Formula, Method, Remark, p-type Schottky barrier [eV]
P63/mmc La(0001) on Pbca PdSe2(001), ML-r2SCAN+rVV10 with HSE06 band edges, this method failed a lab check, 0.4
cubic scandium monosulfide (100)/rhombohedral barium hexafluoronickelate(IV) (112̄0) contact, ML-r2SCAN+rVV10 with HSE06 band edges, this method failed a lab check, 3.5
I4/m Nb5Se4(100) on I-42d MgSiAs2(110), ML-r2SCAN+rVV10 with HSE06 band edges, this method failed a lab check, 0.9
tungsten(100) (Im3̄m)/orthorhombic cadmium diphosphide (010) contact, ML-r2SCAN+rVV10 with HSE06 band edges, this method failed a lab check, 1.1
cubic LaRu₂(100)/4H silicon carbide (112̄0) contact, ML-r2SCAN+rVV10 with HSE06 band edges, this method failed a lab check, 1.4
tetragonal VNi₃(112)/rhombohedral ScAlCO(101̄1) contact, ML-r2SCAN+rVV10 with HSE06 band edges, this method failed a lab check, 0.5
Pm-3m FeNi3(100) on Fm-3m KCl(100), ML-r2SCAN+rVV10 with HSE06 band edges, this method failed a lab check, 4.6
"monoclinic tantalum triselenide (101̄)/cubic cadmium oxide (100) contact, fit 2", ML-r2SCAN+rVV10 with HSE06 band edges, this method failed a lab check, 1.2
orthorhombic scandium digermanide (010)/rhombohedral lithium tantalate (112̄0) contact, ML-r2SCAN+rVV10 with HSE06 band edges, this method failed a lab check, 4.7
cubic lanthanum monotelluride (100)/cubic barium zirconate (100) contact, ML-r2SCAN+rVV10 with HSE06 band edges, this method failed a lab check, 4.5
"cubic LaZn(111)/trigonal SrZn₂As₂(101̄1) contact, fit 3", ML-r2SCAN+rVV10 with HSE06 band edges, this method failed a lab check, 0.6
cubic TbMg(110)/rhombohedral zinc metatitanate (101̄4) contact, ML-r2SCAN+rVV10 with HSE06 band edges, this method failed a lab check; 4f levels left out, 4.0
cubic nickel disilicide (111)/trigonal SrZn₂As₂(0001) contact, ML-r2SCAN+rVV10 with HSE06 band edges, this method failed a lab check, 0.4
trigonal nickel ditelluride (0001)/hexagonal lanthanum fluoride selenide (0001) contact, ML-r2SCAN+rVV10 with HSE06 band edges, this method failed a lab check, 0.9
tetragonal tantalum dioxide (110)/cubic cadmium sulfide (111)A contact, ML-r2SCAN+rVV10 with HSE06 band edges, this method failed a lab check, 2.2
trigonal ditantalum nitride (101̄0)/hexagonal cadmium selenide (101̄0) contact, ML-r2SCAN+rVV10 with HSE06 band edges, this method failed a lab check, 1.6
Pm-3n Nb3Ge(100) on Pnma YCrO3(100), ML-r2SCAN+rVV10 with HSE06 band edges, this method failed a lab check, 2.9
rhombohedral trinickel diselenide (112̄0)/orthorhombic Ag₂BaSnSe₄(010) contact, ML-r2SCAN+rVV10 with HSE06 band edges, this method failed a lab check, 0.1
"rhombohedral PdCoO₂(011̄2)/orthorhombic magnesium germanium nitride (010) contact, fit 2", ML-r2SCAN+rVV10 with HSE06 band edges, this method failed a lab check, 2.1
tetragonal TiAlN₂(001) [rock salt (100)]/rhombohedral Ba₃W₂O₉(011̄2) contact, ML-r2SCAN+rVV10 with HSE06 band edges, this method failed a lab check, 4.4
titanium disilicide (111) (Fddd)/hexagonal InGaO₃(0001) contact, ML-r2SCAN+rVV10 with HSE06 band edges, this method failed a lab check, 3.5
Pbam Ru5Si3(010) on P42/mnm MgF2(110), ML-r2SCAN+rVV10 with HSE06 band edges, this method failed a lab check, 6.8
cubic cobalt monosilicide (100)/orthorhombic PtGeSe(010) contact, ML-r2SCAN+rVV10 with HSE06 band edges, this method failed a lab check, 0.7
trigonal tantalum hemicarbide (0001)/monoclinic barium orthotitanate (101̄) contact, ML-r2SCAN+rVV10 with HSE06 band edges, this method failed a lab check, 4.2